Estimates, from a fitted model

At room temperature, KSbIn2Se6 has an ML-estimated volume per atom of 29 Å³.

Panel (b): rhombohedral RbBa3IrO6 (R-3c), room-temperature ML-estimated atomic volume Ω 17.75 Å³.